Estimates for ideal, clean interfaces

Task: estimate the ML-estimated r2SCAN+rVV10 result for a tetragonal Hf3Si2 (110)/fcc Cu (110) stack.
Answer: W_sep 4.09 J m⁻²

Q: What does ML-estimated r2SCAN+rVV10 give for Cmcm TaB(001) on Fm-3m TiN(100)?
A: The W_sep is 3.16 J m⁻².

Q: What does ML-estimated r2SCAN+rVV10 give for I4/m Ti5Se4(100) on Fm-3m PbSe(110) (remark: this method failed a lab check: work of separation)?
A: The W_sep is 0.44 J m⁻².

Q: What does ML-estimated r2SCAN+rVV10 give for Cmcm LaRh(111) on Pm-3m NbO(100)?
A: The W_sep is 2.74 J m⁻².

Q: What does ML-estimated r2SCAN+rVV10 give for a monoclinic Nb6C5 (11-1)/cubic HfW2 (111) stack?
A: The W_sep is 4.45 J m⁻².

Q: What does ML-estimated r2SCAN+rVV10 give for a tetragonal CuAu (101)/cubic YH2 (111) stack?
A: The W_sep is 2.07 J m⁻².

Q: What does ML-estimated r2SCAN+rVV10 give for P-6m2 MoP(10-11) on I4/mmm In(110)?
A: The W_sep is 2.37 J m⁻².

Task: estimate the ML-estimated r2SCAN+rVV10 result for an orthorhombic Y3Ge5 (010)/rhombohedral MgB9N (01-15) stack (remark: this method failed a lab check: work of separation).
Answer: W_sep 2.84 J m⁻²

Q: What does ML-estimated r2SCAN+rVV10 give for a WC-type ZrTe (11-20)/triclinic CaGe2O5 (100) stack (remark: this method failed a lab check: work of separation)?
A: The W_sep is 1.24 J m⁻².

Task: estimate the ML-estimated r2SCAN+rVV10 result for a zinc-blende BeTe (100)/tetragonal CaHCl (001) stack.
Answer: W_sep 0.38 J m⁻²

Task: estimate the ML-estimated r2SCAN+rVV10 result for a cubic CoAl (100)/monoclinic Pt3Si (110) stack.
Answer: W_sep 4.56 J m⁻²

Task: estimate the ML-estimated r2SCAN+rVV10 result for a tetragonal CuAl2 (110)/rhombohedral RbLaSe2 (10-14) stack (remark: this method failed a lab check: work of separation).
Answer: W_sep 0.85 J m⁻²

Q: What does ML-estimated r2SCAN+rVV10 give for a pyrochlore Bi2Ru2O7 (100)/tetragonal Ba2OTe (001) stack (remark: this method failed a lab check: work of separation)?
A: The W_sep is 1.13 J m⁻².

Q: What does ML-estimated r2SCAN+rVV10 give for a tetragonal TiGa3 (112)/cubic TmAu (110) stack?
A: The W_sep is 2.42 J m⁻².

Task: estimate the ML-estimated r2SCAN+rVV10 result for P4/mcc NbTe4(110) on Pm-3m HoRh(110).
Answer: W_sep 1.82 J m⁻²

Q: What does ML-estimated r2SCAN+rVV10 give for a cubic NiMnSb (110)/orthorhombic PtGe2 (110) stack?
A: The W_sep is 1.96 J m⁻².

Q: What does ML-estimated r2SCAN+rVV10 give for a L21 Co2FeAl (110)/orthorhombic Pt2Ge3 (001) stack?
A: The W_sep is 2.84 J m⁻².

Q: What does ML-estimated r2SCAN+rVV10 give for a fcc Pt (100)/cubic Ge (110) stack (remark: this method failed a lab check: work of separation)?
A: The W_sep is 4.25 J m⁻².

Task: estimate the ML-estimated r2SCAN+rVV10 result for Fm-3m Rh(110) on Fd-3m MgAl2O4(110) (remark: this method failed a lab check: work of separation).
Answer: W_sep 1.43 J m⁻²

Q: What does ML-estimated r2SCAN+rVV10 give for a cubic VN (100)/1T-PtTe2 (0001) stack?
A: The W_sep is 0.79 J m⁻².

Q: What does ML-estimated r2SCAN+rVV10 give for a η′-Cu6Sn5 (100)/half-Heusler VFeSb (110) stack (remark: this method failed a lab check: work of separation)?
A: The W_sep is 2.29 J m⁻².

Q: What does ML-estimated r2SCAN+rVV10 give for a δ-NbN (100)/rock-salt CdO (100) stack (remark: this method failed a lab check: work of separation)?
A: The W_sep is 1.53 J m⁻².

Q: What does ML-estimated r2SCAN+rVV10 give for a fcc Ag (111)/cubic BAs (110) stack (remark: this method failed a lab check: work of separation)?
A: The W_sep is 1.28 J m⁻².

Q: What does ML-estimated r2SCAN+rVV10 give for a cubic Ca (111)/hexagonal ScTe (10-10) stack?
A: The W_sep is 0.9 J m⁻².